Calculated results with some random noise added

GaSb in F-43m, Si_i in charge state 0, zinc-blende by approximate r2SCAN → migration barrier (in all three dimensions) 0.68 eV
Si in Fd-3m, Bi(Si) diffusing via V(Si) in charge state -1, diamond-cubic, unpaired electrons: 2 by approximate HSE06 (remark: If the spin changes on the way, to 0 unpaired electrons, the barrier in r2SCAN could be as low as 1.65 eV; If the spin changes on the way, to 0 unpaired electrons, the barrier in HSE06 could be as low as 1.52 eV) → migration barrier (in all three dimensions) 1.72 eV
wurtzite AlN, C_N bound to a nearest-neighbour N vacancy in the +2 charge state by approximate r2SCAN → migration enthalpy (within the (0 0 1) plane) 3.12 eV
C in Fd-3m, interstitial Al diffusion, diamond-cubic, charge +3 by approximate r2SCAN → migration energy (in all three dimensions) 2.06 eV
In2O3, interstitial H atom with charge +1, bixbyite by approximate r2SCAN → diffusion barrier (in all three dimensions) 1.27 eV
SiO2, S atom at an interstitial site in the 0 charge state, α-quartz by approximate r2SCAN → energy barrier for diffusion (excluding formation) (along [0 0 1]) 0.89 eV
SiGe in F-43m, O migration by the interstitial mechanism, ordered zinc-blende, charge 0 by approximate r2SCAN (remark: The final single points moved r2SCAN's barrier by -0.16 eV, so it depends on the k-points, or on which electronic state a run finds) → migration barrier (in all three dimensions) 2.28 eV
zinc-blende GaAs, diffusing Fe interstitials in charge state +1, unpaired electrons: 3 by approximate HSE06 (remark: The search reached its limit of time before it had tried every likely hop, so a lower path is likelier than usual) → hopping barrier for long-range diffusion (in all three dimensions) 0.23 eV
SiC, Cu on interstitial sites with charge +1, 4H by approximate HSE06 → kinetic barrier to long-range diffusion (in all three dimensions) 2.1 eV
InP in F-43m, 0 state of Pt(i), zinc-blende by approximate r2SCAN → migration energy (in all three dimensions) 0.73 eV
monoclinic ZrO2, +1 state of substitutional N on the O sublattice diffusing with a O vacancy by approximate HSE06 → migration barrier (within the (1 0 0) plane) 2.06 eV
rhombohedral LiTaO3, Co on interstitial sites, q = +3 by approximate r2SCAN (remark: At the highest saddle the closed shell isn't the lowest electronic state; If the spin changes on the way, to 2 unpaired electrons, the barrier in r2SCAN could be as low as 1.93 eV; If the spin changes on the way, to 2 unpaired electrons, the barrier in HSE06 could be as low as 1.76 eV; If the spin changes on the way, to 4 unpaired electrons, the barrier in r2SCAN in the smaller cell could be as low as 2.35 eV) → rate-limiting migration barrier (in all three dimensions) 2.67 eV
AlAs, mobile interstitial Si in the 0 charge state, zinc-blende by approximate HSE06 (remark: At the highest saddle the closed shell isn't the lowest electronic state; If the spin changes on the way, to 2 unpaired electrons, the barrier in r2SCAN could be as low as 0.52 eV) → activation energy for migration (in all three dimensions) 0.63 eV
CaF2, interstitial Sn [+2], fluorite-type by approximate HSE06 (remark: r2SCAN's barrier changed by -0.37 eV from the smaller supercell to the larger, so it may not be converged in the cell's size) → long-range migration barrier (in all three dimensions) 2.03 eV
GeO2, +3 state of Sb on interstitial sites, α-quartz by approximate HSE06 → kinetic barrier to long-range diffusion (along [0 0 1]) 1.21 eV
HfSiO4, In in interstitial configuration with charge +3, zircon-type by approximate r2SCAN → hopping barrier for long-range diffusion (along [0 0 1]) 0.34 eV